Product: Tc$_{3}$Nd$_{2}$SeO$_{8}$
ML-estimated melting point: 1644 kelvins